Surrogate-model predictions

| Formula | System | Functional | Result |
|---|---|---|---|
| monoclinic ZrO2 | interstitial Zn atoms with charge +2 | ML-predicted r2SCAN | energy barrier for diffusion (excluding formation) 2.22 eV |
| SiC | W on Si moving with a neighbouring V_Si [+2], 3C | ML-predicted r2SCAN | migration barrier 5.73 eV |